## Zr2TiO6 (P2_12_12_1, orthorhombic)
ML-r2SCAN+rVV10 results
bulk modulus K: 193 GPa

## LaScO3/PbHf0.5Ti0.5O3 on KNbO3(001)
an ML model of a dielectric-dependent hybrid + spin-orbit coupling results
remark: this method failed a lab check
conduction band discontinuity ΔE_c (positive if higher in PbHf0.5Ti0.5O3): -2.12 eV

## Cs2InICl5 (P4/mmm), (101) surface
ML-DFT-r2SCAN results
E_vac − E_VBM: 5.92 eV

## Ge-H-W glass (31 at.% H and 18 at.% W, balance Ge, ρ = 1.986 g/cm³)
ML-r2SCAN+rVV10 results
remark: a learned potential made the glass
elastic modulus (E): 82 GPa

## C12H8Ca2O6 (P1)
ML-r2SCAN+rVV10 results
remark: without LO-TO splitting
highest optical phonon frequency at Γ: 3315 cm^-1

## (0 1 1)-oriented Ba2ZnAs2 surface (Ibam, orthorhombic), from the bulk band edges
ML-r2SCAN+rVV10 results
E_vac − E_VBM: 3.42 eV

## Rb6Y3Cu3BAsSe6 (P-4m2, tetragonal)
ML-r2SCAN+rVV10 results
estimated E_gap: 0.56 eV

## SrSi6N8 (Imm2), Se on N's site, in the growth that favours it most
ML-r2SCAN with HSE06 band edges results
remark: further charges may be stable
midgap formation energy: 2.75 eV

## (1 0 0)-oriented SrCaBi2 surface (P4/mmm, tetragonal)
ML-DFT-r2SCAN results
surface energy γ: 0.55 J/m²

## SiO2/HfO2 (amorphous, oxide dipole layer with Ac/Sn = 50/50)
ML-DFT-r2SCAN results
remark: a learned potential made the glass; this method failed a lab check; the HfO2 is largely crystalline
V_t shift: -0.401 V

## amorphous Hf56Sb9Mg35
ML-r2SCAN+rVV10 results
remark: a learned potential made the glass
mass density (ρ): 9.12 g cm⁻³

## amorphous Si56Hf31Zr13 oxynitride with 28% N
ML-DFT-r2SCAN results
remark: a learned potential made the glass
static dielectric constant: 11.4